Lu2WS4Se2 [P-6m2] was studied in ML-r²SCAN+rVV10 shifted to the HSE06 gap, where its direct absorption at 589 nm equals 3.1 per μm.

ZrMgLa2O6 [P-3] was studied in ML-r²SCAN shifted to the HSE06 gap, where its direct absorption at 589 nm equals 0.0 per μm.